Machine-learning estimates, not calculations

| Crystal | Symmetry | System | Theory | Remark | Result |
|---|---|---|---|---|---|
| cubic magnesium oxide (MgO) | Fm-3m | carbon in an interstitial position adjacent to a substitutional titanium impurity at the magnesium site | surrogate DFT-HSE06 | shallow levels aren't counted | ε(-1/-2) − Ev 5.99 eV |
| monoclinic hafnium oxide | P21/c | fluorine in an interstitial position adjacent to a substitutional arsenic impurity at the hafnium site | ML-predicted DFT-HSE06 | shallow levels aren't counted | ε(-2/-4) − Ev 5.05 eV |